Surrogate-model predictions for possibly hypothetical materials (not first-principles results)

We ran ML-DFT-r2SCAN on Sr3Ga2F12 (No. 58) (remark: without LO-TO splitting) and found that its highest optical phonon frequency at Γ is 591 cm^-1.
When the (0 4 1) HfCo3 surface (No. 63) is calculated with ML-DFT-r2SCAN, the surface energy σ is 2.4 J/m^2.